To the reader: each result here is what a machine-learned model estimates the named functional would give, not a calculation or measurement. Some random noise has been added.

The surrogate r2SCAN number for the relaxed separation work (lower of the values for leaving the impurity on the film or on the substrate) of an overlayer of Rh(111) on rock salt-type MgO(110) with B at an areal density of 12.1 nm^-2 at the buried interface (remark: not checked against measurements) is 2.3 J/m².
In surrogate r2SCAN, the segregation energy (best interface site versus semiconductor bulk, negative values favour pile-up) associated with one Zn atom in place of a host Si atom at the Si(001) face beneath a layer of Ti5Sn3 (relaxed from COD 1541129) (remark: an idealized interface) is about -2.3 eV.
What does surrogate HSE06 give for the incremental binding energy (separate cluster and interstitial minus the combined complex, all neutral) of the Se3V complex in germanium with the Mo_i defect attached? about 2.13 eV.
The table lists the surrogate r2SCAN+rVV10 work of separation for an interface holding N at 0.33 monolayer coverage between Ba(110) and rock salt-type TiC(110) (remark: this method has passed no lab check, and failed one on pairs that react) as 2.1 J/m².
For a system consisting of Mo(110)/Pd-ended delafossite-type PdCoO2(0001) with H at a coverage of 0.90 ML between film and substrate (remark: not checked against measurements), the surrogate r2SCAN work of separation is 3.0 J/m².
